A fitted model's guesses.

| compound | space group | theory | predicted band gap [eV] |
|---|---|---|---|
| Sr2Ca18Mn4AuN17 | C2 | ML-hybrid DFT (HSE06) | 0.89 |
| Be$_{8}$FeTi$_{8}$Si$_{7}$N$_{24}$ | P1 | ML-PBE0 | 2.36 |
| Ag$_{7}$MnF$_{12}$ | P-1 | ML-hybrid DFT (HSE06) | 0.35 |
| La$_{5}$Mg$_{3}$V$_{5}$Ni$_{2}$F$_{30}$ | Pmm2 | ML-hybrid DFT (HSE06) | 2.38 |